ML-r²SCAN gives K3Rb2AlGe2S8 (space group C2) a mean lattice thermal conductivity with one isotope of each element at 300 K by the Boltzmann equation in r2SCAN of 0.44 W/(m K).
ML-r²SCAN with HSE06's shift gives amorphous Ge25Sb17Al14Se44 (remark: a learned potential made the glass; this method failed a lab check) an estimated Tauc gap of 0.95 eV.
ML-r²SCAN+rVV10 predicts that CuAu(101) on Ga2O3(01−12) (corundum structure) (remark: this method failed a lab check) has a work of separation of 1.24 J/m².
ML-HSE predicts that C6PF15 (space group R-3) has an estimated band gap of 6.86 eV.